Estimates, from a fitted model

For each compound: ML-estimated formation enthalpy [eV per atom]; ML-estimated Debye temperature Θ_D [K]; ML-estimated average volume per atom [Å³]; ML-estimated highest phonon frequency [meV]; ML-estimated compression modulus [gigapascals]
Ba3N2 -0.67 164 27.6 54 36.7
AlSnTe2 -0.43 185 30.4 37 33.2
spinel Ti3N4 -1.5 776 10.05 92 244
monoclinic Fe0.55Ni0.45S1.33 [#12] -0.52 358 15.45 47 82
Cu2S3 -0.20 300 17.37 55 70
EuMg3 -0.11 260 28.0 29 29.1
ZrTi2O6 -3.4 622 10.95 100 173
SAl -1.2 323 20.9 59 31.9
AlBrO -2.5 321 18.42 100 36.7
AlCo3 -0.25 418 11.65 41 170
GaO -2.0 375 14.67 79 95
GeCu8O6 [Pmn21] -0.80 255 12.36 87 95
Pt3S4 -0.37 257 17.94 46 88
NiC 0.16 559 8.58 110 222
Ba(CaN)2 [I4/mcm] -0.9 311 20.7 59 61
Mg2O3 -2.5 815 9.57 94 146
tetragonal Si0.98Sn0.02O2 [#136] -3.0 1152 7.87 120 309
Zn4O5 -1.6 422 11.56 76 150
RbV(HO2)2 [I-42d] -1.9 278 13.80 310 26.3
InCrF4 -2.6 244 14.86 69 35.4
Rb2Se2 -1.1 150 39.7 27 16.3
orthorhombic TiIrO4 [#65] -2.0 512 10.56 98 265
Ni2C 0.07 448 9.23 92 218
Na3GaN2 -0.33 432 14.41 73 59